Predictions of a model fitted to DFT for real and hypothetical materials (not simulated directly).

According to ML-DFT-r2SCAN, Ca₃Mg₉Ga₁₀Ge₆Rh₆ in P3̄m1 has a width of hyperbolic range of 0.000 eV. At the ML-r²SCAN+rVV10 level, BaAg₂GeSb₂ in P3̄m1 shows an interband ε2 (1 eV) of 27.2. At the ML-r²SCAN+rVV10 level, amorphous Al-Ca-Si-O (cation ratio Al:Ca:Si = 52:42:6) (remark: a learned potential made the glass) shows a mean bond length of 2.086 Å. At the ML-r²SCAN+rVV10 shifted to the HSE06 gap level, C₇H₈MgN₄O₅S in P2₁ shows a direct absorption at 589 nm of 0.0 per μm. According to ML-r²SCAN and HSE06, Cu2ZnO3 in Pmmn has an ionic permittivity of 7.4. At the ML-DFT-r2SCAN level, UOs₂ in P6₃/mmc shows a highest plasma frequency of 2.92 eV. At the ML-DFT-r2SCAN level, Y₉Sc₉Al₂In in Cmmm shows an elastic constant (C44) of 40.3 GPa. At the ML-DFT-r2SCAN level, Mg₃ScAgSn₅Ge in Cm shows an absorption of a small sphere in water (700 to 1350 nm) of 3.20 μm²/μm³.